- amorphous Sb45Se55: ML-r2SCAN+D3 (remark: a learned potential made the glass) predicted electronic band gap ignoring tail states 1.3 eV